Estimates, from a fitted model

Columns: ML-estimated lattice parameter [Å]; ML-estimated bulk modulus [gigapascals]; ML-estimated formation energy [eV/at.]; ML-estimated tensile modulus [GPa]
CeNiCH (P4/nmm): 3.694 108 -0.56 129
HfAs2O6Br2 (P-3m1): 6.56 34.1 -1.89 56
Nd4Bi3 (I-43d): 9.75 61 -1.02 76
As2 Ba1 Sr2 (I4/mmm): 5.167 31.4 -1.27 46.6
BaSm1.94Ce0.06PtO5 (P4/mbm): 7.02 144 -2.95 151
Al1 Nb1 Zr1 (Im-3m): 4.625 126 -0.37 142
Nb0.1Mo0.9P2 (P6/mmm): 5.235 206 -0.55 297
Co2Cr0.67Ti0.33Al (Pm-3m): 5.211 189 -0.34 246
K2PbF6 (P-3m1): 5.894 24.1 -2.58 29.4
Rb2Mn2Te3O12 (P213): 9.31 91 -1.62 108
Ba1 Ni6 (Pm-3m): 4.847 112 -0.07 137
In2 Mo2 Ti1 (P4/mbm): 7.34 135 -0.13 181
MnInGaS4 (I-4): 5.590 43.1 -0.88 51
Th3P4-type Nd3Se4: 8.80 78 -2.15 83
Gd1 Pd6 Ru4 (I-42m): 5.794 200 -0.16 207
Ce3Ag0.648Cs0.162SnS7 (P63): 11.04 56 -1.79 68
Ca0.85Sr0.15WO4 (I41/a): 5.378 78 -2.79 91
Ti0.54Ta0.22V0.228Hf0.012C (Fm-3m): 4.711 266 -0.82 479
Al2 Pd1 Yb1 (Fm-3m): 7.17 98 -0.77 111
Pt4RhSb2 (I4/mcm): 6.274 189 -0.39 129
La0.96Sc0.04Co4Sb9Sn3 (Im-3): 9.30 92 -0.30 137
Ca1 Mn3 S12 Ti4 (Im-3): 8.34 80 -1.43 93
As0.32Sc0.68Se2 (P63/mmc): 5.365 33.4 -1.07 47.1
CaW0.4Mo0.6O4 (I41/a): 5.286 81 -2.71 94